Estimates, from a fitted model

The ML-estimated v_T of BaNi10Ge6 is 2.79 km/sec at ambient temperature. The ML-estimated c lattice parameter of Os0.93Pt0.07 (P63/mmc) is 0.500 nm at ambient temperature. The ML-estimated ΔH_f of HfAgCBr is -0.55 eV/atom at ambient temperature. The ML-estimated static permittivity of Bi0.25Y0.75VO4 is 19 at ambient temperature. The ML-estimated band-gap energy of LaSiAs2.8P0.2 (No. 61) is 1.1 eV at ambient temperature. The ML-estimated band-gap energy of GaSb0.98N0.02 is 0.53 eV at ambient temperature. The ML-estimated ΔH_f of Bi2Te1.0477O0.8S1.1363I0.005 is -0.59 eV/atom at ambient temperature. The ML-estimated band-gap energy of Sr3GdRhSe6 is 0.9 eV at ambient temperature. The ML-estimated Debye temperature of Li0.282TaTl0.018S2 is 290 kelvins at ambient temperature. The ML-estimated c lattice parameter of Lu3Si4B10Ru29 (No. 129) is 0.53 nm at ambient temperature. The ML-estimated band-gap energy of Mg0.1Mn0.9GeN2 is 2.7 eV at ambient temperature. The ML-estimated Debye temperature of Pt0.87Os0.13 is 240 kelvins at ambient temperature.